Estimated by a model fitted to DFT

I4/mmm Y2BiO2(101) on R-3m RbYS2(0001)
functional: ML-predicted r2SCAN+rVV10
remark: this method failed a lab check: work of separation
ideal work of separation (W<sub>sep</sub>): 0.7 J m⁻²

R32 Ni3Se2(11-20) on F-43m AlSb(100)
functional: ML-predicted r2SCAN+rVV10
remark: this method failed a lab check: work of separation
ideal work of separation (W<sub>sep</sub>): 2.17 J m⁻²

hexagonal chromium aluminum carbide (0001) with a tetragonal Ti<sub>5</sub>Te<sub>4</sub>(110) overlayer
functional: ML-predicted r2SCAN+rVV10
ideal work of separation (W<sub>sep</sub>): 2.52 J m⁻²

C2/m CuAl(10-1) on Fd-3m ZnGa2O4(111)
functional: ML-predicted r2SCAN+rVV10
remark: this method failed a lab check: work of separation
ideal work of separation (W<sub>sep</sub>): 3.02 J m⁻²

full-Heusler Co<sub>2</sub>FeSi(110) with a tetragonal iron palladium (101) overlayer
functional: ML-predicted r2SCAN+rVV10
ideal work of separation (W<sub>sep</sub>): 3.5 J m⁻²

I41/amd Sn(101) on P6/mmm YbSi2(11-20)
functional: ML-predicted r2SCAN+rVV10
ideal work of separation (W<sub>sep</sub>): 1.14 J m⁻²

monoclinic CuAl(001) with a face-centered cubic actinium(100) overlayer
functional: ML-predicted r2SCAN+rVV10
ideal work of separation (W<sub>sep</sub>): 2.68 J m⁻²

Im-3m Li(100) on I41/a BaMoO4(112)
functional: ML-predicted r2SCAN+rVV10
remark: this method failed a lab check: work of separation
ideal work of separation (W<sub>sep</sub>): 1.16 J m⁻²